{"formula": "amorphous SiO2/HfO2 with an oxide layer of 50% Al and 50% La, at 10.9×10¹⁴ cations/cm²", "xc": "ML-DFT-r2SCAN", "remark": "a learned potential made the glass; this method failed a lab check; the HfO2 is largely crystalline", "change in threshold voltage [V]": -0.351}
{"formula": "amorphous SiO2/HfO2 interface modified by an oxide layer of 50 at.% Nb and 50 at.% Tl on a cation basis", "xc": "ML-DFT-r2SCAN", "remark": "a learned potential made the glass; this method failed a lab check; the HfO2 is largely crystalline", "change in threshold voltage [V]": -0.640}
{"formula": "amorphous SiO2/HfO2 interface modified by an oxide layer of 75 at.% Ag and 25 at.% Ta on a cation basis", "xc": "ML-DFT-r2SCAN", "remark": "a learned potential made the glass; this method failed a lab check; the HfO2 is largely crystalline", "change in threshold voltage [V]": -0.857}
{"formula": "amorphous SiO2/HfO2 interface modified by an oxide layer of 75 at.% Ga and 25 at.% Tl on a cation basis", "xc": "ML-DFT-r2SCAN", "remark": "a learned potential made the glass; this method failed a lab check; the HfO2 is largely crystalline", "change in threshold voltage [V]": -0.350}